These calculated values have been blurred a little, so none is exact

wurtzite AlN, N interstitial as a nearest neighbour of Ga substituting for Al
functional: approximate HSE06
binding energy evaluated at the conduction band's bottom: -0.35 eV

beta-Ga2O3 in C2/m, titanium replacing a gallium atom paired with zirconium on the gallium site
functional: approximate HSE06
binding energy (positive if they attract) (between neutral defects): 0.39 eV

HfO2 in Pca21, Ti_Hf-V_O complex
functional: approximate HSE06
energy gain upon Ti_Hf(-2) + v_O(-2) → Ti_Hf–v_O(-4): -0.19 eV

InGaZnO4 in P2/m, W occupying one In site directly beside the V_Ga defect, an ordered alloy
functional: approximate HSE06
remark: W_In–v_Ga can rearrange into a lower defect; v_Ga can rearrange into a lower defect
binding energy of the pair in charge state -1: 2.58 eV

β-Si3N4 in P63/m, C_N substitutional defect and Hf substituting for Si on neighbouring sites
functional: approximate HSE06
complex binding energy with E_F at mid-gap: -0.09 eV

Ge-I, substitutional phosphorus on the germanium sublattice paired with antimony replacing a germanium atom
functional: approximate HSE06
complex binding energy for total charge +2: -0.41 eV

Hf0.5Zr0.5O2 in hafnia's polar orthorhombic form, with Hf and Zr in alternate (001) planes, Sc_Hf-Ta_Hf pair
functional: approximate HSE06
stabilization energy of the pair in Sc_Hf(-1) + Ta_Hf(+1) → Sc_Hf–Ta_Hf(0): 0.47 eV

diamond cubic Si, C on Si's site next to Ge on Si's site
functional: approximate HSE06
binding energy (positive if they attract) (C_Si(0) + Ge_Si(0) → C_Si–Ge_Si(0)): -0.06 eV